Surrogate-model predictions

* TmAu(111) with a V2C(010) overlayer: ML-r2SCAN+rVV10 work of separation 3.2 J/m²
* Rb2PtC2(10-10) with a HoTl(110) overlayer: ML-r2SCAN+rVV10 (remark: this method failed a lab check: work of separation) work of separation 0.45 J/m²
* MgIn2S4(100) with a Mo2GaC(0001) overlayer: ML-r2SCAN+rVV10 (remark: this method failed a lab check: work of separation) work of separation 2.61 J/m²
* CaF2(110) with an YB2(10-10) overlayer: ML-r2SCAN+rVV10 (remark: this method failed a lab check: work of separation) work of separation 1.3 J/m²
* F-43m CdTe(110) on Fm-3m AgCl(100): ML-r2SCAN+rVV10 work of separation 0.45 J/m²
* Pnma NiGe(001) on I4/mmm TiGa3(001): ML-r2SCAN+rVV10 work of separation 2.61 J/m²
* Zr(0001) on YB6(111): ML-r2SCAN+rVV10 (remark: this method has passed no lab check, and failed one on pairs that react) work of separation 3.3 J/m²
* RuGe(100) with a Pt(111) overlayer: ML-r2SCAN+rVV10 (remark: this method failed a lab check: work of separation) work of separation 3.51 J/m²
* ScNiBi(110) with an YH2(111) overlayer: ML-r2SCAN+rVV10 (remark: this method failed a lab check: work of separation) work of separation 1.56 J/m²
* OsAs2(010) with a Co2MnSi(110) overlayer: ML-r2SCAN+rVV10 (remark: this method failed a lab check: work of separation) work of separation 2.71 J/m²
* Li(110) on TaN-terminated ε-TaN-structured TaN(0001): ML-r2SCAN+rVV10 (remark: this method has passed no lab check, and failed one on pairs that react) work of separation 2.86 J/m²
* Pm-3m LaMg(110) on P63/mmc Pt2Si3(0001): ML-r2SCAN+rVV10 work of separation 2.84 J/m²
* Pm-3n Nb3Au(110) on Cmc21 BaZnF4(010): ML-r2SCAN+rVV10 (remark: this method failed a lab check: work of separation) work of separation 1.1 J/m²
* YB2(11-20) with a ScGe(010) overlayer: ML-r2SCAN+rVV10 work of separation 2.3 J/m²
* Bi4Ge3O12(100) with a PrHg(100) overlayer: ML-r2SCAN+rVV10 (remark: this method failed a lab check: work of separation) work of separation 3.1 J/m²
* Pm-3m ZrRh3(110) on Fd-3m YPt2(110): ML-r2SCAN+rVV10 work of separation 4.37 J/m²
* TiGe2(010) with a Ga(001) overlayer: ML-r2SCAN+rVV10 work of separation 1.52 J/m²
* Ni(001) on Sr-ended SrVO3(001) (cubic perovskite structure): ML-r2SCAN+rVV10 (remark: this method has passed no lab check, and failed one on pairs that react) work of separation 1.38 J/m²
* BaTe(100) with a Nb4AlC3(0001) overlayer: ML-r2SCAN+rVV10 (remark: this method failed a lab check: work of separation) work of separation 1.19 J/m²
* P-6m2 WC(10-10) on R-3m Th3N4(01-15): ML-r2SCAN+rVV10 (remark: this method failed a lab check: work of separation) work of separation 2.13 J/m²
* YRh2(110) with a Cd(0001) overlayer: ML-r2SCAN+rVV10 work of separation 2.54 J/m²
* Fd-3m PrMg2(110) on I-42d ZnSnSb2(110): ML-r2SCAN+rVV10 (remark: this method failed a lab check: work of separation) work of separation 1.97 J/m²
* Ta2Ni(110) with a Mg(0001) overlayer: ML-r2SCAN+rVV10 work of separation 2.82 J/m²
* CaAgAs(10-10) with a Co2Si(101) overlayer: ML-r2SCAN+rVV10 (remark: this method failed a lab check: work of separation) work of separation 2.86 J/m²
* Cu2CdSiS4(010) with a DyH2(111) overlayer: ML-r2SCAN+rVV10 (remark: this method failed a lab check: work of separation) work of separation 1.21 J/m²
* Cu2ZnSnS4(100) with a CoS2(100) overlayer: ML-r2SCAN+rVV10 (remark: this method failed a lab check: work of separation) work of separation 0.57 J/m²
* ZnSnSb2(110) with an AlTi4N3(0001) overlayer: ML-r2SCAN+rVV10 (remark: this method failed a lab check: work of separation) work of separation 2.67 J/m²
* CuAl2(110) with an Y5Ge3(0001) overlayer: ML-r2SCAN+rVV10 work of separation 2.74 J/m²
* LaCd(100) with a Zr(0001) overlayer: ML-r2SCAN+rVV10 work of separation 2.31 J/m²
* Pnma TiB(101) on P63/mmc Co(10-10): ML-r2SCAN+rVV10 work of separation 4.24 J/m²
* Cmce Ga(001) on C2/m MnPS3(001): ML-r2SCAN+rVV10 (remark: this method failed a lab check: work of separation) work of separation 0.38 J/m²
* Cu2CdSnTe4(101) with an Au(111) overlayer: ML-r2SCAN+rVV10 (remark: this method failed a lab check: work of separation) work of separation 1.17 J/m²